# A fitted model's guesses for possibly hypothetical materials (not first-principles results)

[ML-RPBE] Fe₂Sr₃O₇ [No. 139], (101) surface: adsorption energy of H by RPBE = -1.52 eV
[ML-RPBE] Hf₂OLu₃ [No. 115], (111) surface: adsorption energy of CO by RPBE = -3.17 eV